Within ML-r2SCAN+rVV10, amorphous Ge44S23Si20Se13 (remark: a learned potential made the glass) is found to have a density of 3.78 g cm⁻³.